Output of a DFT surrogate for known or invented materials (not first-principles results).

We ran ML-r²SCAN on the (21-31) surface plane of rhombohedral yttrium gold aluminum silicide Y<sub>2</sub>AuAl<sub>6</sub>Si<sub>4</sub> (R-3m) and found that its electron work function is 4.1 eV.